Estimates for ideal, clean interfaces

Bi4Se3(0001) (R-3m) grown on TiRe(100) (Pm-3m) was studied in ML-predicted r2SCAN+rVV10, where its work of interfacial separation equals 2.73 J/m².
TaAs(103) (I41md) grown on NaYS2(10-11) (R-3m) was studied in ML-predicted r2SCAN+rVV10 (remark: this method failed a lab check: work of separation), where its work of interfacial separation equals 0.72 J/m².
TaB(010) (Cmcm) grown on TiSi2(111) (Fddd) was studied in ML-predicted r2SCAN+rVV10, where its work of interfacial separation equals 4.24 J/m².
Nb3Pt(110) (Pm-3n) grown on Nb3Sn(100) (Pm-3n) was studied in ML-predicted r2SCAN+rVV10, where its work of interfacial separation equals 4.59 J/m².
Within ML-predicted r2SCAN+rVV10, RhTe(10-11) (P63/mmc) grown on Sm2O2S(0001) (P-3m1) (remark: this method failed a lab check: work of separation) is found to have a work of interfacial separation of 0.86 J/m².
Cr5B3(001) (I4/mcm) grown on Zr3Si(100) (P42/n) was studied in ML-predicted r2SCAN+rVV10, where its work of interfacial separation equals 4.52 J/m².
HfB2(0001) (P6/mmm) grown on BaCO3(001) (Pnma) was studied in ML-predicted r2SCAN+rVV10 (remark: this method failed a lab check: work of separation), where its work of interfacial separation equals 0.94 J/m².
CoSi(100) (P213) grown on Cu2ZnSiTe4(001) (I-42m) was studied in ML-predicted r2SCAN+rVV10 (remark: this method failed a lab check: work of separation), where its work of interfacial separation equals 1.58 J/m².